# Output of a DFT surrogate for possibly hypothetical materials (not simulated directly)

When Ba5 O15 Si3 Ti2 (space group Cm) is calculated with ML-r²SCANh, the high-frequency dielectric constant is 3.50.

We ran ML-r2SCAN meta-GGA on double perovskite Sr2AlSbO6 and found that its high-frequency dielectric constant is 3.66.